# Learned estimates of DFT results

ML-r²SCAN shifted to the HSE06 gap run on CoInZrS3 (P21) finished: predicted absorption onset energy minus bandgap = 0.12 eV
ML-r²SCAN+rVV10 shifted to the HSE06 gap run on monoclinic Ag2 Cu2 Ga4 O11 Se1 (P2_1/m, No. 11) finished: predicted absorption onset energy minus bandgap = 0.27 eV
ML-r²SCAN+rVV10 shifted to the HSE06 gap run on NaPb3Br7 (C2/m) finished: predicted absorption onset energy minus bandgap = 0.24 eV
ML-r²SCAN+U shifted to the HSE06 gap run on orthorhombic F1 Ge1 Li1 Na1 O4 P1 (Pnma, No. 62) finished: predicted absorption onset energy minus bandgap = 0.17 eV
ML-r²SCAN shifted to the HSE06 gap run on tetragonal Ag2 Ba1 Ge1 S4 (I-42m, No. 121) finished: predicted absorption onset energy minus bandgap = 1.30 eV
ML-r²SCAN shifted to the HSE06 gap + spin-orbit coupling run on Rb2Ba2Ti3HgO10 (P-3m1) finished: predicted absorption onset energy minus bandgap = 0.31 eV
ML-r²SCAN+U shifted to the HSE06 gap run on RbPbInF6 (C2/c) finished: predicted absorption onset energy minus bandgap = 0.22 eV
ML-r²SCAN shifted to the HSE06 gap run on orthorhombic Ca1 O12 Te2 Zn1 Zr2 (P2_12_12_1, No. 19) finished: predicted absorption onset energy minus bandgap = 0.38 eV